Surrogate-model predictions

| Compound | Theory | Remark | Separation work [J/m2] |
|---|---|---|---|
| I4/mmm K2MgH4(001) on P-4m2 InGaP2(100) [zincblende (110)] | ML-estimated r2SCAN+rVV10 | - | 0.47 |
| tetragonal NbP(101) with an α-Al(100) overlayer | ML-estimated r2SCAN+rVV10 | - | 2.65 |
| orthorhombic FeAl$_{3}$Si$_{2}$(001) with an orthorhombic LaRh(001) overlayer | ML-estimated r2SCAN+rVV10 | - | 3.23 |
| hexagonal Be(0001) with a hexagonal PtSb(10$\bar{1}$0) overlayer | ML-estimated r2SCAN+rVV10 | - | 1.04 |
| I41md NbAs(001) on Fd-3m PrPt2(100) | ML-estimated r2SCAN+rVV10 | - | 3.56 |
| P63/mmc Zr(0001) on Fm-3m VH2(110) | ML-estimated r2SCAN+rVV10 | - | 3.36 |
| rhombohedral RbTbSe$_{2}$(10$\bar{1}$1) with a hexagonal LaSeF(10$\bar{1}$0) overlayer | ML-estimated r2SCAN+rVV10 | - | 0.58 |
| 413 MAX phase AlTi$_{4}$N$_{3}$(0001) with a rutile IrO$_{2}$(101) overlayer | ML-estimated r2SCAN+rVV10 | - | 6.32 |
| Pm-3m SrTl(111) on Fm-3m K2Te(111) | ML-estimated r2SCAN+rVV10 | this method failed a lab check: work of separation | 0.65 |
| rhombohedral RbDyS$_{2}$(0001) with an anti-ThCr2Si2-type La$_{2}$BiO$_{2}$(101) overlayer | ML-estimated r2SCAN+rVV10 | this method failed a lab check: work of separation | 0.64 |
| orthorhombic Sb$_{2}$Se$_{3}$(100) with an orthorhombic AlInN$_{2}$(100) [wurtzite (11-20)] overlayer | ML-estimated r2SCAN+rVV10 | - | 0.64 |
| P6/mmm ScB2(11-20) on I4/mmm Pt2Si(112) | ML-estimated r2SCAN+rVV10 | - | 3.83 |